# Output of a DFT surrogate for materials that may not exist (not first-principles results)

We ran ML-HSE06 on Pa(SO4)2Cl [P-3m1] and found that its estimated E_gap is 3.00 eV.

When the (30-2) facet of Gd3Y3TaSi3B3O22 [P2_1/c] (from the bulk band edges) is calculated with ML-HSE06, the VBM depth below vacuum is 8.08 eV.

We ran ML-r²SCAN with HSE06 band edges on S on P's site in Ag3Sn2Si3P6 [I-43m] (remark: further charges may be stable) and found that its (+/0) donor level above the valence band is 0.38 eV.

When Mg4Sc5In3S8O8 [Pm] (temperature: 300) is calculated with ML-r²SCAN+rVV10, the Tr(κL)/3 of the isotopically pure material at 300 K (BTE, r2SCAN functional) is 4.4 W/(m·K).

We ran ML-r²SCAN+rVV10 with HSE06 band edges on a W(110) contact to 1L MoS2 (remark: this method failed a lab check) and found that its Schottky barrier Φn is 0.79 eV.

We ran ML-r²SCAN on a learned potential's paths on Va_O migration in Y8Lu3ScH12O12 [P4/nmm] (ion charge: 1, path: the easiest) and found that its migration barrier is 1.32 eV.

When Ni2Mo3O11 [P-1] is calculated with ML-r²SCAN+U+rVV10, the estimated E_gap is 2.63 eV.

When amorphous Si45Al40Zr15 oxynitride with 10% N is calculated with ML-r²SCAN+rVV10 (remark: a learned potential made the glass), the dens. is 3.15 g/cm^3.

When a-Se-As-Mg-Sn (25 at.% As, 15 at.% Mg and 4 at.% Sn, balance Se) is calculated with ML-r²SCAN with HSE06's shift (remark: a learned potential made the glass; this method failed a lab check), the estimated optical band gap Eg from the Tauc plot is 1.73 eV.

When SrNiUSe3 [Cmcm] is calculated with ML-HSE06, on the structure from r²SCAN, the HSE06 electronic dielectric constant is 8.6.

We ran ML-HSE06 on Y on Cd's site in CdCN2 [R-3m] (remark: further charges may be stable) and found that its (+/0) donor level above the valence band is 3.12 eV.

When a Li_Mg center in MgY2S4 [Pnma] (at the chemical potential limit most favorable to the defect) is calculated with ML-r²SCAN with HSE06 band edges (remark: further charges may be stable), the energy of defect formation with the Fermi level at the gap centre is 0.13 eV.

When the (114) facet of MnCo5Ir2 [I4/mmm] is calculated with ML-r²SCAN, the surface energy per unit area is 2.23 J/m^2.

When a dilute Ta_P center in phosphorus (P) [Cmce] is calculated with ML-r²SCAN+rVV10, the solution energy E_sol (elemental solute reference) is 0.89 eV.

We ran ML-r²SCAN with HSE06 band edges on a Mg_Ga center in ordered Ga0.75Al0.25N [Cm] (remark: further charges may be stable) and found that its acceptor ionization energy (0/-) is 0.52 eV.

When Be(0001) on Li3PO4(010) (lithiophosphate structure) is calculated with ML-r²SCAN+rVV10 (remark: this method failed a lab check), the work of interfacial separation per unit area is 0.45 J/m^2.

When the (10-10) surface of InAl3O6 [R-3] is calculated with ML-r²SCAN, the VBM depth below vacuum is 6.37 eV.

When the (210) facet of ScCrS3 [Pnma] is calculated with ML-r²SCAN, the surface energy per unit area is 0.75 J/m^2.

When a Mg_Ga center in ordered Ga0.75Al0.25As [P-43m] is calculated with an ML model of the study of a defect (r²SCAN, against HSE06's band edges) (remark: further charges may be stable), the formation energy of the defect with the Fermi level at mid-gap, under growth conditions that favour it is 0.28 eV.

We ran ML-r²SCAN+rVV10 on a Va_Mg (q = 0) center in magnesium gallium selenide (MgGa2Se4) [C2/m] (in the magnesium-rich limit) and found that its formation energy is 4.79 eV.

When the (10-10) facet of La3SiN2 [P6_3/mmc] is calculated with an ML model of the study of adsorption in HSE06+D4 (starting from r²SCAN's structures), the adsorption energy of hydrogen from HSE06 with the D4 dispersion correction is -0.81 eV.

We ran ML-r²SCAN+rVV10 with HSE06 band edges on a La_Sr center in Sr4SiGeSe4S4 [P2_1] (remark: further charges may be stable) and found that its (+/0) donor level above the valence band is 2.48 eV.

We ran ML-r²SCAN+rVV10 with HSE06 band edges on I4/mmm Ba2PbO4(110) on Pnma Sb2S3(100) and found that its ΔEv (Ba2PbO4 relative to Sb2S3) is -1.35 eV.

We ran ML-r²SCAN+rVV10 on Sn2Sb2Se3O3 [R3m] and found that its shear modulus is 19.2 GPa.